Surrogate-model predictions

At the ML-predicted DFT (r2SCAN) level, iron diffusing interstitially in 4H-silicon carbide (charge state +1) shows a migration barrier of 2.35 eV.
At the ML-predicted hybrid DFT (HSE06) level, a silicon–scandium defect pair (Si$_\text{Hf}$–Sc$_\text{Hf}$) in monoclinic hafnia (remark: shallow levels aren't counted) shows a double acceptor level (-2/-1) above E$_{v}$ of 4.89 eV.